# A fitted model's guesses (not calculations)

With ML-r²SCAN+rVV10, we obtain for 1L SnS2 supported on Td-MoTe2 a rigid work of separation of 0.2 J m-2.
With an ML model of a dielectric-dependent hybrid+SOC, we obtain for the YScO3/CaSnO3 heterojunction, pseudomorphic on BaTiO3(001) (remark: this method failed a lab check) a valence-band edge of YScO3 above that of CaSnO3 of 0.9 eV.
Calculations on Y2ScInN (Pnma) with ML-PBEsol yield an E_form of -1.1 eV per atom.
Calculations on the In0.75Al0.25As0.125Sb0.875/InxAl1−xSb (x = 0.5625) heterojunction, pseudomorphic on In0.875Ga0.125Sb(001) with ML-HSE06+SOC (remark: this method failed a lab check) yield a conduction-band edge of In0.5625Al0.4375Sb above that of In0.75Al0.25As0.125Sb0.875 of 0.4 eV.
Calculations on Na(110) in contact with Ta-terminated Ta2N(0001) (ε-Fe2N type) with ML-r²SCAN+rVV10 (remark: this method failed a lab check) yield a work of separation of 1.6 J m-2.
Calculations on the InSe(0001) [P-6m2]/BaTe3(100) heterojunction with ML-r²SCAN+rVV10 with HSE06 band edges yield a valence-band edge of InSe above that of BaTe3 of 0.1 eV.
With ML-r²SCAN+rVV10, we obtain for WMoSe2S2 (P-6m2) (T/K = 300) a phonon thermal conductivity of the isotopically pure crystal of 70 W/mK.
With ML-r²SCAN+rVV10, we obtain for Sr6La10Sc2BiSe19 (C2/m) a bare plasma frequency ωpl of 2.8 eV.
Calculations on CsYS2 (R-3m) with ML-r²SCAN and r²SCAN+rVV10 yield a static εr of 11.
Calculations on the PdTe(0001)/Na2S5(011) interface with ML-r²SCAN+rVV10 (remark: this method failed a lab check) yield a work of separation of 0.5 J m-2.
With ML-r2SCAN, we obtain for Ni13Ge2 (P-1) a bare plasma frequency ωpl of 3.9 eV.
With ML-r²SCAN+rVV10 with HSE06 band edges, we obtain for 1L arsenene supported on Bi(0001) (remark: this method failed a lab check) an n-type Schottky barrier of 0.5 eV.